Machine-learning estimates, not calculations

Calculations on Sb interstitial in the +1 charge state in β-Ga2O3 with ML-estimated r2SCAN yield a migration enthalpy of 0.62 eV.
Calculations on the nearest-neighbour configuration of the W-on-Hf substitution and one W atom in place of a host Hf atom in monoclinic HfO2 [P21/c] with ML-predicted HSE06 yield a binding energy (positive if they attract) (W_Hf(+2) + W_Hf(+2) → W_Hf–W_Hf(+4)) of -0.59 eV.
Calculations on the Ga-on-O substitution and a single Zr atom replacing Al side by side in α-Al2O3 with ML-HSE06 (remark: shallow levels aren't counted) yield a transition level above valence band (+1/0) of 3.52 eV.
Calculations on the first-neighbour pair formed by W substituting for In and P at a site normally held by O in crystalline InGaZnO4, with Ga and Zn ordered in rows with surrogate HSE06 (remark: shallow levels aren't counted) yield a +2/+1 level, VBM-referenced of 2.41 eV.
Calculations on the interstitial I atom [+1] in GaSb (zinc-blende) with ML-predicted HSE06 yield a migration barrier of 1.24 eV.
Calculations on the Na_Mg substitutional defect adjacent to K on the Mg sublattice in rock-salt MgO with surrogate HSE06 yield a stabilization energy of the pair in K_Mg(+1) + Na_Mg(-1) → K_Mg–Na_Mg(0) of 0.73 eV.
With ML-HSE06, we obtain for Ti substituting C and migrating via a C vacancy [+1] in 4H-SiC a migration enthalpy of 5.78 eV.
With estimated HSE06, we obtain for the Sn-on-Si substitution in the first coordination shell of a single Al atom replacing Si in β-Si3N4 (remark: shallow levels aren't counted) a -1/-3 level relative to the VBM of 4.64 eV.